# ML estimates (not first-principles results)

With ML-r2SCAN meta-GGA, we obtain for EuO3Rh (#62) (remark: without LO-TO splitting) a maximum zone-center phonon frequency (no LO-TO splitting) of 597 cm-1.
With ML-r2SCAN meta-GGA, we obtain for KAuCl4 (P21) (remark: without LO-TO splitting) a maximum zone-center phonon frequency (no LO-TO splitting) of 358 cm-1.
With ML-r2SCAN meta-GGA, we obtain for Ba4CaO9Rh3 (#223) (remark: without LO-TO splitting) a maximum zone-center phonon frequency (no LO-TO splitting) of 658 cm-1.
With ML-r2SCAN meta-GGA, we obtain for C17H10Br2O4S (#2) (remark: without LO-TO splitting) a maximum zone-center phonon frequency (no LO-TO splitting) of 3075 cm-1.
With ML-r2SCAN meta-GGA, we obtain for CaF2Se4Sn2 (#166) (remark: without LO-TO splitting) a maximum zone-center phonon frequency (no LO-TO splitting) of 405 cm-1.
Calculations on CuP2PdS7 (#15) with ML-r2SCAN meta-GGA (remark: without LO-TO splitting) yield a maximum zone-center phonon frequency (no LO-TO splitting) of 601 cm-1.
Calculations on Mg2Pt (#227) with ML-r2SCAN meta-GGA (remark: without LO-TO splitting) yield a maximum zone-center phonon frequency (no LO-TO splitting) of 327 cm-1.
With ML-r2SCAN+U, we obtain for F6Li2MnV (#146) (remark: without LO-TO splitting) a maximum zone-center phonon frequency (no LO-TO splitting) of 509 cm-1.
With ML-r2SCAN meta-GGA, we obtain for Ag2GePdSn2Ti3 (#189) (remark: without LO-TO splitting) a maximum zone-center phonon frequency (no LO-TO splitting) of 257 cm-1.
With ML-r2SCAN+U, we obtain for CaF6Mo (#148) (remark: without LO-TO splitting) a maximum zone-center phonon frequency (no LO-TO splitting) of 621 cm-1.
Calculations on B4CoFe2Li8Mo2O20 (#14) with ML-r2SCAN+U (remark: without LO-TO splitting) yield a maximum zone-center phonon frequency (no LO-TO splitting) of 1265 cm-1.
Calculations on Li8N2Se (#109) with ML-r2SCAN meta-GGA (remark: without LO-TO splitting) yield a maximum zone-center phonon frequency (no LO-TO splitting) of 689 cm-1.
With ML-r2SCAN meta-GGA, we obtain for CaI3Na (#161) (remark: without LO-TO splitting) a maximum zone-center phonon frequency (no LO-TO splitting) of 193 cm-1.
Calculations on AgO8RuSe2 (#12) with ML-r2SCAN meta-GGA (remark: without LO-TO splitting) yield a maximum zone-center phonon frequency (no LO-TO splitting) of 904 cm-1.
Calculations on Al3KMgO10Si2 (#159) with ML-r2SCANh (remark: without LO-TO splitting) yield a maximum zone-center phonon frequency (no LO-TO splitting) of 1133 cm-1.
With ML-r2SCAN+rVV10, we obtain for Cl6CsMgSc (#163) (remark: without LO-TO splitting) a maximum zone-center phonon frequency (no LO-TO splitting) of 365 cm-1.
With ML-r2SCAN meta-GGA, we obtain for HfO5P (#15) (remark: without LO-TO splitting) a maximum zone-center phonon frequency (no LO-TO splitting) of 1170 cm-1.
Calculations on BiNbPt2 (#12) with ML-r2SCAN meta-GGA (remark: without LO-TO splitting) yield a maximum zone-center phonon frequency (no LO-TO splitting) of 200 cm-1.
With ML-r2SCAN+U, we obtain for NiO36Te12Ti3 (#65) (remark: without LO-TO splitting) a maximum zone-center phonon frequency (no LO-TO splitting) of 849 cm-1.
With ML-r2SCAN meta-GGA, we obtain for SrPr2CuO5 (P4/mbm) (remark: without LO-TO splitting) a maximum zone-center phonon frequency (no LO-TO splitting) of 647 cm-1.
With ML-r2SCAN+U, we obtain for Ca4Ni2O11Si3 (#4) (remark: without LO-TO splitting) a maximum zone-center phonon frequency (no LO-TO splitting) of 1036 cm-1.
Calculations on AsLiS6U (#2) with ML-r2SCAN meta-GGA (remark: without LO-TO splitting) yield a maximum zone-center phonon frequency (no LO-TO splitting) of 483 cm-1.
Calculations on thallium(I) orthovanadate (Tl3VO4) (#44) with ML-r2SCAN meta-GGA (remark: without LO-TO splitting) yield a maximum zone-center phonon frequency (no LO-TO splitting) of 823 cm-1.
With ML-r2SCAN meta-GGA, we obtain for CsRbSc2Zn2S6 (P-3m1) (remark: without LO-TO splitting) a maximum zone-center phonon frequency (no LO-TO splitting) of 375 cm-1.